Read every value below as a machine-learned estimate of what the stated method would give, not as a calculation or measurement. Some random noise has been added.

The predicted segregation energy (minimum dopant energy over interface sites minus its energy within the semiconductor) for an interstitial Ta atom at the amorphous Hf2La2O7/Si(100) interface (remark: an idealized interface; a learned potential made the glass), using estimated r2SCAN meta-GGA, is 0.34 eV.
Note on Al_Si-Ca_Ge in zinc-blende Si0.5Ge0.5 (an ordered alloy): binding energy (neutral pair from neutral constituents, positive means attraction) with estimated HSE06 hybrid DFT is 1.3 eV.
For the Hf interstitial at the interface that Si(100) forms with Mo (remark: an idealized interface), we find the estimated r2SCAN meta-GGA interface segregation energy (lowest-energy interface site minus semiconductor bulk site) to be -2.6 eV.
Entry for an interface between Ru and SiGe(110) containing an extra Mo atom between lattice sites (remark: an idealized interface): estimated r2SCAN meta-GGA segregation energy (dopant energy at the best interface site minus that inside the semiconductor) = about -2.9 eV.
We report the estimated HSE06 hybrid DFT binding energy (positive if they attract) (between neutral defects) for a Cr–W defect pair (Cr_{i}–W_{i}) in zinc-blende Si0.5Ge0.5 (an ordered alloy) as about 0.8 eV.
In estimated r2SCAN meta-GGA, the dopant segregation energy (best interface site relative to the semiconductor interior, negative if the interface is preferred) associated with the WB (relaxed from COD 9008954)/Si(110) heterointerface hosting a single Ni interstitial (remark: an idealized interface) is -1.42 eV.
Within the estimated r2SCAN meta-GGA approximation, the interfacial work of separation (both surfaces relaxed, impurity retained by the one that binds it more strongly) for a film of Bi(0001) on baddeleyite-structured ZrO2(001) with S at 3.7 atoms per nm² at the interface (remark: not checked against measurements) takes the value about 0.1 J m⁻².
If you need the binding energy (positive if they attract) (between neutral defects) for the complex formed by a Nb substitutional and a Sr substitutional in Ge, estimated HSE06 hybrid DFT gives about 2.87 eV.
The binding energy (positive if they attract) (between neutral defects) that estimated HSE06 hybrid DFT assigns to the (Sn<sub>Si</sub>–Ti<sub>i</sub>) defect complex in diamond cubic elemental silicon is 0.5 eV.
For interstitial W next to an O substitutional in Si, estimated HSE06 hybrid DFT gives the E_bind for neutral pair from neutral constituents (energy cost of separating the pair) as 2.0 eV.
We report the estimated r2SCAN+rVV10 relaxed work of separation for the Ru(0001)/BaSO4(100) boundary decorated with 5.8 atoms of Cl per square nanometre (remark: this method failed a lab check: a work of adhesion's change between two substrates) as 0.28 J m⁻².
Within the estimated HSE06 hybrid DFT approximation, the binding energy of the complex (neutral pair from neutral constituents, positive means attraction) for interstitial Cl next to interstitial F in diamond-cubic Ge (Fd-3m) takes the value 0.8 eV.
The estimated r2SCAN meta-GGA data give the interface segregation energy for N substituting for Si at the interface of Pt3Si (cementite type) on SiGe(100) (remark: an idealized interface) as about -1.5 eV.
System: the Li_i defect located at the Si(100)/Zn boundary (remark: an idealized interface); functional: estimated r2SCAN meta-GGA; segregation energy per dopant atom: -0.91 eV.
Checked the estimated r2SCAN meta-GGA segregation energy per atom (most stable interface position minus a position inside the semiconductor) for the amorphous TiO2/Ge(100) heterointerface hosting Be substituting for Ge (remark: an idealized interface; a learned potential made the glass) and got about -1.6 eV.
For the interface segregation energy (referenced to the dopant inside the semiconductor, negative if the best interface site attracts it) of an extra Co atom between lattice sites at the junction of ZrSi (FeB type) and Si(110) (remark: an idealized interface), estimated r2SCAN meta-GGA yields about -2.33 eV.
Within estimated r2SCAN meta-GGA, the segregation energy per atom (most stable interface position minus a position inside the semiconductor) for an extra B atom between lattice sites at the interface of Si(100) with an overlayer of Ca5Ge3 (remark: an idealized interface) comes to about -3.09 eV.
The value we adopt for the estimated HSE06 hybrid DFT Eb for neutral defects (positive if bound) of a Mn–Cr defect pair (Mn_{Si}–Cr_{Si}) in zinc-blende Si0.5Ge0.5 (ordered alloy structure) is 0.5 eV.
